| formula | symmetry | theory | remark | result |
|---|---|---|---|---|
| CaGdO2 | I4_1/amd, #141 | ML-r²SCAN | - | predicted bandgap energy 0.00 eV |
| a-TeO2-In2O3-MgO-HfO2 (27.4 mol% In2O3, 7.6 mol% MgO and 6.4 mol% HfO2, balance TeO2) | - | ML-r2SCAN+rVV10 | a learned potential made the glass | ΔEf -1.68 eV/atom |